A fitted model's guesses for materials that may not exist.

We ran ML-DFT-r2SCAN on Mn3 Sc2 Si1 (R-3m) and found that its bulk modulus is 77 GPa.
We ran ML-DFT-HSE06 on Te3 Y4 Zn1 (Cmcm) and found that its estimated band gap is 0.00 eV.
When amorphous Hf30Nb26Zr24Si20 oxide is calculated with ML-r2SCAN+rVV10 (remark: a learned potential made the glass), the density is 5.64 g/cm³.
When amorphous Al60Si40 oxynitride with 20% N is calculated with ML-DFT-r2SCAN (remark: a learned potential made the glass), the static dielectric constant is 7.49.
When a dilute Se dopant in face-centered cubic Ru is calculated with ML-DFT-r2SCAN, the heat of solution from its element is 1.73 eV.
When WIr on Si(110) is calculated with ML-DFT-r2SCAN, the interface energy is 0.06 J/m².
When Os3Ir on amorphous Al2O3 with 2 O/nm² between them is calculated with ML-DFT-r2SCAN (remark: a learned potential made the glass; this method failed a lab check), the effective work function is 5.04 eV.
When Al1 Ga1 La2 (P2_1/m) is calculated with ML-DFT-r2SCAN, the estimated band gap is 0.00 eV.
When the point defect Nb_W in Mo1 Se4 W1 (Cmm2) (Δμ at the growth limit of lowest defect ΔHf) is calculated with ML-r2SCAN+rVV10 with HSE06 band edges (remark: further charges may be stable), the formation energy with Fermi level in mid gap is -0.42 eV.
When the (01-12) facet of Ba3 Ca1 Ge2 O8 (P-3m1) (from the bulk band edges) is calculated with ML-DFT-r2SCAN, the ionization potential is 5.80 eV.
When Sc (0001) on a β-gallia-type Al2O3 (100) substrate is calculated with ML-r2SCAN+rVV10 with HSE06 band edges, the electron barrier is 1.52 eV.
When the a-HfO2–La3Sb interface is calculated with ML-DFT-r2SCAN (remark: a learned potential made the glass; this method failed a lab check), the effective work function is 3.26 eV.
When TaPd3 on O-terminated diamond(111) is calculated with ML-DFT-r2SCAN, the interface energy is -3.13 J/m².
When Fe2 Na4 Po3 S12 (Pa-3) is calculated with ML-DFT-r2SCAN, the mean lattice thermal conductivity with one isotope of each element at 300 K by the Boltzmann equation in r2SCAN is 0.68 W/(m K).
We ran ML-r2SCAN+rVV10 with HSE06 band edges on P-3m1 HfTe2(0001) on P-4m2 CdZnTe2(100) [zincblende (110)] (remark: this method failed a lab check) and found that its electron barrier is 1.06 eV.
We ran ML-DFT-r2SCAN on the (001) surface of CaLi2Ga2 (I4/mmm) and found that its surface energy is 0.80 J/m2.